Properties predicted by machine learning for possibly hypothetical materials (not first-principles results):

Ni8GePt5 (P4/mbm), one platinum and one germanium atom with their lattice sites swapped, charge: 0 / ML-r2SCAN / site-exchange energy for two neighboring atoms: 0.17 eV
Bi6TiO2 (R-3m) / ML-r2SCAN (remark: without LO-TO splitting) / maximum zone-center phonon frequency (no LO-TO splitting): 484 1/cm
melt-quenched amorphous Mo61Ti18Si15N6 / ML-r2SCAN (remark: a learned potential made the glass; the modulus is about 15% above a fully relaxed glass's) / modulus of elasticity in tension: 181 GPa
bilayer YCl3 / ML-r²SCAN+rVV10 (remark: this method failed a lab check) / work of separation W_sep: 0.149 J/m^2
junction between Cd0.75Hg0.25Se and InSb grown on GaSb(001) / ML-HSE06 + SOC (remark: this method failed a lab check) / Ev(Hg0.25Cd0.75Se) - Ev(InSb): -1.45 eV
tungsten disulfide (WS2) (P6_3/mmc), Re on the W site, defect formation energy minimized over growth conditions / ML-r²SCAN+rVV10 with HSE06 band edges (remark: further charges may be stable) / defect formation energy at mid-gap: 0.81 eV
amorphous Sm0.9Nb0.1O1.6 on 4H-SiC / ML-r²SCAN with hybrid band edges (remark: a learned potential made the glass; this method failed a lab check; 4f levels left out) / Ec(Sm0.9Nb0.1O1.6) - Ec(4H-SiC): -0.20 eV
Sn3Sc4O12 (P1), Ni on the Sc site, defect formation energy minimized over growth conditions / ML-r²SCAN with HSE06 band edges (remark: further charges may be stable) / defect formation energy at mid-gap: 0.70 eV
LuO(OH) (Pmn21) / ML-r2SCAN / hole eff. mass: 1.74 m_0
Ni5AlI2 homobilayer / ML-r²SCAN+rVV10 (remark: this method failed a lab check) / work of separation W_sep: 0.350 J/m^2
InCd2CuS4 (I-42m) / ML-r²SCAN+rVV10 / rigidity modulus: 20.4 GPa
single-layer MoSe2 in contact with Mo(100) / ML-r²SCAN+rVV10 / unrelaxed work of adhesion: 2.01 J/m^2
NbFePbBaO6(110) slab (Pmn2_1), from the bulk band edges / ML-HSE06 / IP: 5.61 eV
junction between InP and Ga0.25In0.75As grown on GaSb(001) / ML-HSE06 + SOC (remark: this method failed a lab check) / Ec(In0.75Ga0.25As) - Ec(InP): -0.45 eV
amorphous Ge9Sn8Te75Se8 / ML-r²SCAN with HSE06's shift (remark: a learned potential made the glass; this method failed a lab check) / predicted Eg (Tauc): 0.45 eV
Fm-3m Ca(100) on P2/c LuTaO4(010) / ML-r²SCAN+rVV10 with HSE06 band edges (remark: this method failed a lab check) / n-type SBH: 0.54 eV